ML estimates for possibly hypothetical materials:

Br2 Cl4 Pb1 Sn1 Tl2(10-2) surface in P21/c, no. 14 / ML-r2SCAN+rVV10 / surface energy 0.24 J/m²
Al-terminated 211 MAX-structured Ti2AlN(0001) with a Sn(100) overlayer / ML-r2SCAN+rVV10 (remark: this method failed a lab check) / work of separation 1.53 J/m²
hafnium lanthanum aluminum oxide glass (La/(Hf+La+Al) = 0.18, Al/(Hf+La+Al) = 0.12) / ML-r2SCAN+rVV10 (remark: a learned potential made the glass) / density 8.24 g/cm³
As16 Be8 Si1 Sn7 in I-4, no. 82 / ML-r²SCAN / predicted band gap 0.97 eV
Ag2InSbO6 in C2/c / ML-r2SCAN+rVV10 / formation energy -1.02 eV per atom
a-Al2O3–MgSc interface / ML-r²SCAN (remark: a learned potential made the glass; this method failed a lab check) / effective work function 3.39 eV
YGa2 on top of AlGaSb2(001) / ML-r²SCAN / interface energy 0.39 J/m²
BaAg6Te4 in Pmmn / ML-r2SCAN and r2SCAN+rVV10 / electronic permittivity 11.0